# Predictions of a model fitted to DFT for known or invented materials

ML-r2SCAN+rVV10 predicts that Pnnm NiSb2(010) on P63/mmc Pr(0001) (remark: this method failed a lab check) has an ideal work of separation of 2.49 J m-2.
ML-r2SCAN+rVV10 gives a dilute Ag solute in Ga [R-3m] a solution energy E_sol (elemental solute reference) of 0.53 eV.
ML-DFT-HSE06 gives WN2 [P-6m2] a high-frequency dielectric constant ε∞ of 11.8.
ML-DFT-r2SCAN gives Ni2B deposited on H-terminated diamond(110) an interfacial energy σ of 1.49 J m-2.
ML-HSE06 + SOC gives InAs0.625P0.375/In0.3125Al0.6875As0.5625Sb0.4375 on InP(001) (remark: this method failed a lab check) a CBO (In0.3125Al0.6875As0.5625Sb0.4375 relative to InAs0.625P0.375) of 0.98 eV.
ML-DFT-HSE06 predicts that KGaSi4Se10 [I-4] has a predicted energy gap of 3.37 eV.
ML-DFT-r2SCAN predicts that a-Fe51Si16B33 (at.%) (remark: a learned potential made the glass) has a gravimetric density of 6.36 g/cm³.
ML-DFT-r2SCAN predicts that CoNi9Zn2 [P4/mmm] has a plasma frequency ωp of 5.05 eV.
ML-HSE06 + SOC predicts that ZnxCd1−xSe (x = 0.5)/Cd0.875Mg0.125S0.8125Te0.1875 on a (001) InP substrate (remark: this method failed a lab check) has a CBO (Cd0.875Mg0.125S0.8125Te0.1875 relative to Zn0.5Cd0.5Se) of -0.08 eV.
ML-DFT-HSE06 gives C10H6CuN4O4 [P2_1/c] a predicted energy gap of 3.60 eV.
ML-r2SCAN with hybrid band edges gives an a-Tm0.8Ta0.2O1.7/Si stack (remark: a learned potential made the glass; this method failed a lab check; 4f levels left out) a conduction band offset (Tm0.8Ta0.2O1.7 minus Si) of 1.60 eV.
ML-G0W0 with spin-orbit coupling gives Ca2Sn [P4_2/nnm] a predicted energy gap of 0.62 eV.
ML-r2SCAN+rVV10 with HSE06 band edges predicts that Cu(100) on YNbO4(010) (remark: this method failed a lab check) has an n-SBH of 0.64 eV.
ML-r2SCAN with HSE06 band edges gives Ti5Si3 deposited on AlN(0001) (remark: this method failed a lab check) an n-SBH of 2.05 eV.
ML-r2SCAN+rVV10 predicts that 1L MoSe2/RhTe2 has an unrelaxed work of separation W_sep of 0.33 J m-2.
ML-DFT-r2SCAN predicts that crystalline MoW deposited on a-HfO2, with 4.5 interfacial O atoms per nm² (remark: a learned potential made the glass; this method failed a lab check) has an effective work function of 4.20 eV.
ML-DFT-r2SCAN gives MgAg (100) [Pm-3m] a surface energy σ of 1.14 J m-2.
ML-r2SCAN+rVV10 gives C20H24CuN2O4 [P-1] a formation energy per atom of -0.20 eV atom⁻¹.
ML-r2SCAN+rVV10 gives SrSiAs2 [I-42d] (remark: without LO-TO splitting) a highest phonon wavenumber at q = 0 (without LO–TO splitting) of 406 cm^-1.
ML-DFT-r2SCAN gives BaSnP2 [Cm] an ε_elec from r2SCAN of 10.0.
ML-r2SCAN+rVV10 predicts that RuAl(110) in contact with TaN(10−11) (ε-TaN type) (remark: this method failed a lab check) has an ideal work of separation of 3.52 J m-2.
ML-DFT-r2SCAN gives Ba2BeCuPdS4 [C2] (at 300 K) a lattice thermal conductivity κ_pure of isotopically pure material of 1.12 W/mK.
ML-HSEsol gives SnWS4F2 [P-1] a predicted energy gap of 1.97 eV.
an ML model of the study of adsorption in HSE06+D4 (starting from r2SCAN's structures) predicts that the (111) surface of LiCu3MnSe4 [P-43m] has a H adsorption energy (HSE06+D4) of -0.22 eV.